Estimated by a model fitted to DFT

According to ML-r²SCAN+rVV10, I4/mcm W5Si3(100) on P4/nmm LaOF(101) (remark: this method failed a lab check: work of separation) has an interfacial work of separation of 1.29 J/m^2.
At the ML-r²SCAN+rVV10 level, B(10-11) [R-3m]/Fe2O3(0001) [R-3c] shows an interfacial work of separation of 3.73 J/m^2.
According to ML-r²SCAN+rVV10, Ga2O3(10-11) [R-3c]/BeF2(10-10) [P3121] has an interfacial work of separation of 1.39 J/m^2.
At the ML-r²SCAN+rVV10 level, Cmcm ScSi(010) on R-3m Bi(0001) shows an interfacial work of separation of 0.92 J/m^2.